These calculated values have been blurred a little, so none is exact.

The short answer is that the approximate HSE06 metastable (2-/3-) triple acceptor level below the conduction band for Ca on Zr's site next to interstitial F in monoclinic ZrO2 (P21/c) (remark: Ca_Zr–F_i can rearrange into a lower defect) is about 3.58 eV.
With exchange and correlation described by approximate HSE06, the metastable (-/2-) double acceptor level below the conduction band for a F atom occupying an O lattice site neighboring a F atom occupying an O lattice site in zircon-type HfO4Si (remark: the host may rearrange around F_O–F_O(-2)) is 1.1 eV.
Result for a Ge atom occupying a Si lattice site neighboring the O interstitial in 4H-CSi, approximate HSE06 level, metastable (-/2-) double acceptor level below the conduction band: 1.5 eV.
If approximate HSE06 is used for F on O's site next to Y on La's site in hexagonal La2O3 (P-3m1), the resulting metastable (0/-) acceptor level below the conduction band is about 0.15 eV.
[approximate HSE06] The metastable (3-/4-) transition level below the conduction band for Mg on Ti's site next to Mg on Ti's site in rutile TiO2 (P42/mnm) (remark: sensitive to the host's soft mode; Mg_Ti–Mg_Ti(-4) may not be converged) is 3.39 eV.
This section concerns the La vacancy neighboring the H interstitial in hexagonal La2O3 (P-3m1), whose metastable (-/2-) double acceptor level below the conduction band in approximate HSE06 is 4.58 eV.
What does approximate HSE06 give for the metastable (3+/2+) triple donor level below the conduction band of a Cl atom occupying a C lattice site neighboring the O interstitial in 4H-CSi (P6_3mc)? 1.17 eV.
For a Mg atom occupying an Al lattice site neighboring the Al vacancy in rhombohedral AlLaO3, the approximate HSE06 metastable (2-/3-) triple acceptor level below the conduction band is 3.3 eV.
The table lists the approximate HSE06 metastable (0/-) acceptor level below the conduction band for the Ge vacancy neighboring the F interstitial in zincblende Si0.5Ge0.5 (alloy in an ordered configuration) (remark: v_Ge–F_i(0) can rearrange into a lower defect; v_Ge–F_i can rearrange into a lower defect) as 1.25 eV.
Evaluating the metastable (-/2-) double acceptor level below the conduction band for Ge on Si's site next to Ti on Si's site in β-Si3N4 (P63/m) with approximate HSE06 gives about 0.4 eV.
If approximate HSE06 is used for a C atom occupying an O lattice site neighboring a Ta atom occupying a Hf lattice site in ferroelectric orthorhombic HfO2, the resulting metastable (3-/4-) transition level below the conduction band is about 0.0 eV.
Based on approximate HSE06, the metastable (-/2-) double acceptor level below the conduction band for Mg on Zr's site next to N on O's site in monoclinic ZrO2 (P21/c) is estimated at about 3.12 eV.
Next is a Mg atom occupying a Ti lattice site neighboring the H interstitial in anatase (O2Ti) (remark: the host may rearrange around Mg_Ti–H_i(+1)), where approximate HSE06 puts the metastable donor ionization energy (+/0) at 2.37 eV.
The approximate HSE06 value of the metastable (2+/+) double donor level below the conduction band for a Si atom occupying a Sb lattice site neighboring the Sb vacancy in cubic GaSb (remark: Si_Sb–v_Sb can rearrange into a lower defect) is about 0.47 eV.
Estimated metastable (-/2-) double acceptor level below the conduction band for an Al atom occupying an Y lattice site neighboring a Ge atom occupying an Y lattice site in C-type O3Y2 (approximate HSE06): about 0.64 eV.
Method: approximate HSE06; property: metastable donor ionization energy (+/0); structure: a La atom occupying a Zr lattice site neighboring the H interstitial in O4SiZr (I4_1/amd); value: about 6.10 eV.
For a Sc atom occupying a Si lattice site neighboring a Si-on-C antisite defect in 4H-CSi (P6_3mc), the metastable (3+/2+) triple donor level below the conduction band at the approximate HSE06 level of theory is about 1.97 eV.
Approximate HSE06 predicts the metastable (0/-) acceptor level below the conduction band for a Si atom occupying a La lattice site in A-La2O3 to be about 0.79 eV.
